Estimated by a model fitted to DFT

estimated r2SCAN+rVV10 gives a film of YSi2 (001) (I4_1/amd) on PbF4 (001) (I4/mmm) (remark: this method failed a lab check: work of separation) a separation work of 4.55 J/m^2. estimated r2SCAN+rVV10 gives Fm-3m NbN(100) on Pm-3m YB6(110) a separation work of 2.13 J/m^2. estimated r2SCAN+rVV10 predicts that a film of PtTe2 (0001) (P-3m1) on MnPt (110) (P4/mmm) has a separation work of 1.69 J/m^2. estimated r2SCAN+rVV10 predicts that a film of CuI (110) (F-43m) on BaCu2O2 (001) (I4_1/amd) has a separation work of 0.59 J/m^2.